Surrogate-model predictions

{"compound": "monoclinic HfO2", "system": "B_Hf-V_Hf pair", "method": "ML-HSE06", "remark": "shallow levels aren't counted", "transition level above valence band (0/-1) [eV]": 1.29}
{"compound": "wurtzite AlN", "system": "Br on N's site next to interstitial Cr", "method": "surrogate HSE06", "remark": "shallow levels aren't counted", "+3/+2 charge-state transition energy above the VBM [eV]": 2.42}
{"compound": "bulk 2H-MoS2", "system": "nearest-neighbour pair of substitutional Re on the Mo site and Nb substituting for Mo", "method": "ML-estimated HSE06", "remark": "shallow levels aren't counted", "transition level above valence band (0/-1) [eV]": 1.42}
{"compound": "wurtzite BeO", "system": "K on the Be sublattice directly beside an extra N atom between lattice sites", "method": "surrogate HSE06", "remark": "shallow levels aren't counted", "0/-1 ionization level above the VBM [eV]": 4.15}
{"compound": "zinc-blende GaAs", "system": "1NN complex of substitutional Si on the As site with substitutional Fe on the Ga site", "method": "surrogate HSE06", "remark": "shallow levels aren't counted", "transition level for 0/-1 relative to the VBM [eV]": 0.2}
{"compound": "wurtzite GaN", "system": "nearest-neighbor pair of interstitial nitrogen and the gallium vacancy", "method": "ML-estimated HSE06", "remark": "shallow levels aren't counted", "location of ε(0/-1) above the valence band edge [eV]": 2.23}
{"compound": "3C-SiC", "space_group": "F-43m", "system": "complex of a Pt atom occupying a Si site and S replacing a C atom", "method": "surrogate HSE06", "remark": "shallow levels aren't counted", "+2/+1 level relative to the VBM [eV]": 0.21}
{"compound": "h-BN", "system": "C atom occupying a B site next to a F atom occupying a N site", "method": "estimated HSE06", "remark": "shallow levels aren't counted", "ε(+1/0) referenced to the valence band edge [eV]": 3.6}
{"compound": "α-Al2O3", "space_group": "R-3c", "system": "Ca on Al's site next to Li on Al's site", "method": "surrogate HSE06", "remark": "shallow levels aren't counted", "energy of the +2/+1 transition above the valence band top [eV]": 0.4}
{"compound": "β-Ga2O3", "space_group": "C2/m", "system": "S on O's site next to interstitial vanadium (V, which isn't a vacancy)", "method": "estimated DFT-HSE06", "remark": "shallow levels aren't counted", "(+2/+1) level relative to the valence band maximum [eV]": 3.08}
{"compound": "α-quartz SiO2", "system": "C_i defect immediately neighbouring Te at a site normally held by O", "method": "surrogate HSE06", "remark": "shallow levels aren't counted", "transition level above valence band (+1/0) [eV]": 3.39}
{"compound": "bixbyite In2O3", "space_group": "Ia-3", "system": "Li_In-Zr_In complex", "method": "ML-estimated HSE06", "remark": "shallow levels aren't counted", "ε(+2/+1) referenced to the valence band edge [eV]": 0.31}
{"compound": "C", "space_group": "Fd-3m", "system": "single Se atom replacing C paired with an empty C lattice site at nearest-neighbour distance", "method": "estimated HSE06", "remark": "shallow levels aren't counted", "ε(0/-1) referenced to the valence band edge [eV]": 3.37}
{"compound": "anatase TiO2", "space_group": "I41/amd", "system": "B on the Ti sublattice in the first coordination shell of substitutional Si on the Ti site", "method": "estimated HSE06", "remark": "shallow levels aren't counted", "ε(0/-1) above the valence band maximum [eV]": 0.98}
{"compound": "orthorhombic Si2N2O", "system": "substitutional S on the N site in the first coordination shell of the Si vacancy", "method": "estimated HSE06", "remark": "shallow levels aren't counted", "location of ε(0/-1) above the valence band edge [eV]": 2.57}
{"compound": "beta-Si3N4", "system": "nearest-neighbour configuration of Cr at an interstitial site and Nb on the Si sublattice", "method": "ML-HSE06", "remark": "shallow levels aren't counted", "+1/0 charge-state transition energy above the VBM [eV]": 3.12}
{"compound": "antiferrodistortive SrTiO3", "system": "single Y atom replacing Sr immediately neighbouring S on the O sublattice", "method": "ML-predicted HSE06", "remark": "shallow levels aren't counted", "(+3/+1) level measured from the valence band maximum [eV]": 1.51}
{"compound": "rhombohedral LaAlO3", "system": "As substituting for La with a single Ta atom replacing La as its nearest neighbour", "method": "estimated HSE06", "remark": "shallow levels aren't counted", "thermodynamic charge transition level (-2/-3) from the valence band [eV]": 4.93}
{"compound": "InGaZnO4", "space_group": "P2/m", "system": "Sn_Zn-V_Zn complex, an ordered alloy", "method": "estimated HSE06", "remark": "shallow levels aren't counted", "location of ε(+2/+1) above the valence band edge [eV]": 0.61}
{"compound": "Hf0.5Zr0.5O2 in hafnia's polar orthorhombic form, with Hf and Zr in alternate (001) planes", "system": "nearest-neighbor pair of a W atom occupying a Zr site and As at a Zr site", "method": "ML-estimated HSE06", "remark": "shallow levels aren't counted", "ε(-4/-5) − E_V [eV]": 5.32}
{"compound": "zinc-blende SiGe", "system": "K_Ge-Sb_Si pair, an ordered alloy", "method": "estimated HSE06", "remark": "shallow levels aren't counted", "0/-1 level, VBM-referenced [eV]": 0.67}
{"compound": "rutile SnO2", "system": "N on O's site next to interstitial H", "method": "ML-predicted HSE06", "remark": "shallow levels aren't counted", "ε(+1/0) − E_V [eV]": 1.03}
{"compound": "cubic AlAs", "system": "extra C atom between lattice sites as a nearest neighbour of Re at a site normally held by Al", "method": "estimated HSE06", "remark": "shallow levels aren't counted", "transition level above valence band (+2/+1) [eV]": 0.24}
{"compound": "diamond cubic Si", "space_group": "Fd-3m", "system": "complex of I in place of one Si atom and a C_i interstitial", "method": "ML-HSE06", "remark": "shallow levels aren't counted", "ε(0/-1) − E_V [eV]": 1.08}